Estimated by a model fitted to DFT

{"compound": "C2/m Pt3Si(10-1) on Pm-3m TlCl(100)", "method": "surrogate r²SCAN+rVV10", "remark": "this method failed a lab check: work of separation", "interface separation energy [J m-2]": 0.6}
{"compound": "Fm-3m TaC(100) on R-3m HgIn(10-14)", "method": "surrogate r²SCAN+rVV10", "interface separation energy [J m-2]": 1.2}
{"compound": "R-3m Y2C(10-14)/P-6m2 WN(10-10) interface", "method": "surrogate r²SCAN+rVV10", "interface separation energy [J m-2]": 2.5}
{"compound": "Fm-3m Cu(110)/R-3m KErTe2(10-14) interface", "method": "surrogate r²SCAN+rVV10", "remark": "this method failed a lab check: work of separation", "interface separation energy [J m-2]": 1.2}
{"compound": "Cmcm ZrSi2(001) on P-62m Pd2Ge(11-21)", "method": "surrogate r²SCAN+rVV10", "interface separation energy [J m-2]": 2.9}
{"compound": "P6/mmm AlB2(0001) on P63/mmc ZrNi3(10-11)", "method": "surrogate r²SCAN+rVV10", "interface separation energy [J m-2]": 5.1}
{"compound": "C2/c Pd5B2(100)/R-3m B6As(10-11) interface", "method": "surrogate r²SCAN+rVV10", "remark": "this method failed a lab check: work of separation", "interface separation energy [J m-2]": 3.1}
{"compound": "P6/mmm BaAg5(10-10)/P4/nmm LaOBr(001) interface", "method": "surrogate r²SCAN+rVV10", "remark": "this method failed a lab check: work of separation", "interface separation energy [J m-2]": 0.4}
{"compound": "P63/mmc Cd(0001) on P63/mmc Zr3Al3C5(0001)", "method": "surrogate r²SCAN+rVV10", "interface separation energy [J m-2]": 1.5}
{"compound": "P63/mcm Zr5Si3(10-10)/P63/mcm Hf5Al3N(10-10) interface", "method": "surrogate r²SCAN+rVV10", "interface separation energy [J m-2]": 4.3}
{"compound": "F-43m TaRuSb(100) on F-43m CdS(110)", "method": "surrogate r²SCAN+rVV10", "interface separation energy [J m-2]": 1.5}
{"compound": "Fm-3m Rh(110)/Ia-3 Y2O3(110) interface", "method": "surrogate r²SCAN+rVV10", "remark": "this method failed a lab check: work of separation", "interface separation energy [J m-2]": 2.1}
{"compound": "P-6m2 NbN(10-10)/P63/mmc Er(10-10) interface", "method": "surrogate r²SCAN+rVV10", "interface separation energy [J m-2]": 3.7}
{"compound": "Cmcm NbB(010) on I-43d Bi4Si3O12(100)", "method": "surrogate r²SCAN+rVV10", "remark": "this method failed a lab check: work of separation", "interface separation energy [J m-2]": 2.6}
{"compound": "I4/mcm Ta2Ni(110)/P63/mmc AuSn(10-11) interface", "method": "surrogate r²SCAN+rVV10", "interface separation energy [J m-2]": 3.6}
{"compound": "P-43m Cu3VS4(110)/C2/m SrBi2O4(100) interface", "method": "surrogate r²SCAN+rVV10", "interface separation energy [J m-2]": 0.5}
{"compound": "R-3m PtCoO2(0001)/R-3m RbDyS2(10-14) interface", "method": "surrogate r²SCAN+rVV10", "remark": "this method failed a lab check: work of separation", "interface separation energy [J m-2]": 2.4}
{"compound": "I-4 Ni3P(110)/Fm-3m PtIn2(110) interface", "method": "surrogate r²SCAN+rVV10", "interface separation energy [J m-2]": 2.1}
{"compound": "P63/mmc Mo2GaC(10-10)/F-43m ScPtSb(100) interface", "method": "surrogate r²SCAN+rVV10", "remark": "this method failed a lab check: work of separation", "interface separation energy [J m-2]": 1.6}
{"compound": "Fdd2 Y3Ge5(001)/Fm-3m Cu(100) interface", "method": "surrogate r²SCAN+rVV10", "interface separation energy [J m-2]": 2.3}
{"compound": "Pm-3m TbMg(110)/Cmcm ZrSi2(021) interface", "method": "surrogate r²SCAN+rVV10", "interface separation energy [J m-2]": 2.5}
{"compound": "Fm-3m ZrB12(100) on Pna21 ZnGeN2(010)", "method": "surrogate r²SCAN+rVV10", "remark": "this method failed a lab check: work of separation", "interface separation energy [J m-2]": 3.5}
{"compound": "I4/mcm W5Si3(100)/R-3c TeO3(10-11) interface", "method": "surrogate r²SCAN+rVV10", "remark": "this method failed a lab check: work of separation", "interface separation energy [J m-2]": 4.8}
{"compound": "Pnma ZrPtGe(100)/P63/mcm Hf5Ge3(10-10) interface", "method": "surrogate r²SCAN+rVV10", "interface separation energy [J m-2]": 3.6}